ML estimates for real and hypothetical materials.

ML-DFT (r2SCAN) run on iron tellurate (No. 41), neutral O vacancy, O-rich finished: energy of formation = 2.3 eV